Surrogate-model predictions

AsGa, complex of a substitutional F impurity at the As site and a substitutional Sc impurity at the Ga site by surrogate HSE06 (remark: shallow levels aren't counted) => trap depth E$_{c}$ − E$_{t}$ (0/2-) 0.1 eV
monoclinic HfO$_{2}$ (No. 14), complex of a substitutional Na impurity at the Hf site and Ni at an interstitial site by surrogate HSE06 (remark: shallow levels aren't counted) => trap depth E$_{c}$ − E$_{t}$ (2+/+) 4.79 eV
cubic In$_{2}$O$_{3}$, complex of a substitutional Si impurity at the In site and Ni at an interstitial site by ML-predicted HSE06 (remark: shallow levels aren't counted) => trap depth E$_{c}$ − E$_{t}$ (3+/2+) 0.77 eV
2H-S$_{2}$W (No. 194), complex of a S-site vacancy and O at an interstitial site by surrogate HSE06 (remark: shallow levels aren't counted) => trap depth E$_{c}$ − E$_{t}$ (0/-) 0.38 eV
ceria (CeO$_{2}$), complex of a substitutional B impurity at the Ce site and a substitutional Nb impurity at the Ce site by surrogate HSE06 (remark: shallow levels aren't counted) => trap depth E$_{c}$ − E$_{t}$ (3+/2+) 3.02 eV
hafnon (HfO$_{4}$Si), complex of a substitutional Mo impurity at the Hf site and a substitutional P impurity at the O site by ML-predicted HSE06 (remark: shallow levels aren't counted) => trap depth E$_{c}$ − E$_{t}$ (2+/+) 5.34 eV
AlN, complex of a substitutional Ba impurity at the Al site and a substitutional Ti impurity at the Al site by ML-estimated HSE06 (remark: shallow levels aren't counted) => donor ionization energy (+/0) 4.5 eV
beta-Ga$_{2}$O$_{3}$, complex of H at an interstitial site and K at an interstitial site by ML-HSE06 (remark: shallow levels aren't counted) => trap depth E$_{c}$ − E$_{t}$ (2+/0) 0.07 eV
h-BN, complex of a substitutional Se impurity at the N site and a B-site vacancy by ML-predicted HSE06 (remark: shallow levels aren't counted) => trap depth E$_{c}$ − E$_{t}$ (-/2-) 0.71 eV
cubic AsB (No. 216), complex of an As-on-B antisite and Mn at an interstitial site by surrogate HSE06 (remark: shallow levels aren't counted) => donor ionization energy (+/0) 0.5 eV
alpha-Al$_{2}$O$_{3}$, complex of a substitutional Be impurity at the Al site and a substitutional P impurity at the O site by surrogate HSE06 (remark: shallow levels aren't counted) => trap depth E$_{c}$ − E$_{t}$ (4+/2+) 6.32 eV
hexagonal La$_{2}$O$_{3}$, complex of a substitutional Hf impurity at the La site and a substitutional Mg impurity at the La site by ML-estimated HSE06 (remark: shallow levels aren't counted) => donor ionization energy (+/0) 4.62 eV
orthorhombic N$_{2}$OSi$_{2}$ (No. 36), complex of a substitutional P impurity at the Si site and Cu at an interstitial site by estimated HSE06 (remark: shallow levels aren't counted) => trap depth E$_{c}$ − E$_{t}$ (-/2-) 1.44 eV
cubic CaF$_{2}$ (No. 225), complex of a substitutional As impurity at the F site and a substitutional Y impurity at the Ca site by estimated HSE06 (remark: shallow levels aren't counted) => trap depth E$_{c}$ − E$_{t}$ (0/-) 4.17 eV
α-SnO (P4/nmm), Sc on Sn's site next to Y on Sn's site by ML-estimated HSE06 (remark: shallow levels aren't counted) => trap depth E$_{c}$ − E$_{t}$ (2+/0) 0.55 eV
AlAs, complex of an As interstitial and N at an interstitial site by ML-estimated HSE06 (remark: shallow levels aren't counted) => trap depth E$_{c}$ − E$_{t}$ (2+/+) 1.47 eV